Estimated by a model fitted to DFT

Q: What does estimated r2SCAN+rVV10 give for P-6m2 MoP(0001) on Fd-3m Si(111) (remark: this method failed a lab check: work of separation)?
A: The work per unit area to separate the interface into two free surfaces is 4.3 J/m2.

Q: What does estimated r2SCAN+rVV10 give for PrSF(001) (P4/nmm)/Li2Te(111) (Fm-3m)?
A: The work per unit area to separate the interface into two free surfaces is 0.5 J/m2.

Task: estimate the estimated r2SCAN+rVV10 result for HgCdTe2(001) (P-4m2) [zincblende (100)]/NaInSe2(10-14) (R-3m).
Answer: work per unit area to separate the interface into two free surfaces 0.3 J/m2

Task: estimate the estimated r2SCAN+rVV10 result for Nb(111) (Im-3m)/AgBr(111) (Fm-3m) (remark: this method failed a lab check: work of separation).
Answer: work per unit area to separate the interface into two free surfaces 2.1 J/m2